Formula & Space group & Case & Functional & Remark & Result \\
\hline
a-ZrO₂ with a Nb₃Cd metal gate & - & - & ML-r2SCAN & a learned potential made the glass; this method failed a lab check & effective metal work function 3.87 eV \\
Ta12Ge3Au2N & Pm & - & ML-PBEsol & - & shear modulus μ 99 GPa \\
Au(111) on B-ended Mo2B(001) (CuAl2 structure) & - & - & ML-r2SCAN+rVV10 & this method failed a lab check & work of separation 2.71 J/m² \\
Pb₀.₅Ba₀.₅HfO₃/LaIn₀.₂₅Sc₀.₇₅O₃ interface, pseudomorphic on Ba₀.₅Pb₀.₅SnO₃(001) & - & - & an ML model of a dielectric-dependent hybrid + SOC & this method failed a lab check & valence band offset Ev(first layer) − Ev(second layer) 0.40 eV \\
Au3 Ba1 Ga1 S4 & P4/nmm, tetragonal & sulfur on the barium site (S_Ba) & ML-DD-RSH-CAM & further charges may be stable & (+/0) defect level above the top of the valence band 0.21 eV \\
Cu2 Mg11 O13 & C2/m, monoclinic & T/K = 300 & ML-r2SCAN & - & lattice thermal conductivity without isotope scattering 14.5 W/(m K) \\
WN(10-10) [P-6m2]/SrAs(10-10) [P-62m] & - & - & ML-r2SCAN+rVV10 & this method failed a lab check & work of separation 1.34 J/m² \\
amorphous S90Al10 oxide & - & - & ML-r2SCAN & a learned potential made the glass & predicted band gap (tail states included) 4.19 eV \\
Mo1 O4 Sn1 & I4₁/a, tetragonal & - & ML-r2SCAN & without LO-TO splitting & maximum zone-center phonon frequency (no LO-TO splitting) 856 cm-1 \\
Li1 Na3 S6 Si2 & P-4, tetragonal & - & ML-r2SCAN+rVV10 & without LO-TO splitting & maximum zone-center phonon frequency (no LO-TO splitting) 575 cm-1 \\
Cl7 Nb3 S5 & P3, trigonal & - & ML-r2SCAN+rVV10 & - & hole effective mass 5.9 m_e \\
Cu2 Hg1 Sr1 Te4(1 0 0) & I-4, tetragonal & - & ML-r2SCAN & - & surface energy 0.26 J/m² \\
C6 Li2 Pd1 & R-3m, rhombohedral & - & ML-HSE06 & - & high-frequency dielectric constant 3.55 \\
As1 Nb1 S5 & C2/c, monoclinic & - & ML-HSE06 & - & predicted band gap Eg 1.43 eV \\
Ga₀.₅In₀.₅As/GaAs interface, pseudomorphic on GaAs(001) & - & - & ML-HSE06 + SOC & this method failed a lab check & valence band offset Ev(first layer) − Ev(second layer) 0.19 eV \\
non-crystalline Si₄₅Se₅₅ & - & - & ML-r2SCAN+D3 & a learned potential made the glass & form. energy -0.30 eV/atom \\